Approximate values from a learned model for materials that may not exist:

Formula  Symmetry  Theory  Highest phonon frequency ω_max [cm^-1]
InGeSbO₆  P4₂nm, #102  ML-r²SCAN  792
Ta₂CuP  P2₁/m, #11  ML-r²SCAN  409
Ca₆As₂Te₃  R-3c, #167  ML-r2SCAN+rVV10  261
SnAg(SO₄)₂  P1, #1  ML-r²SCAN  1267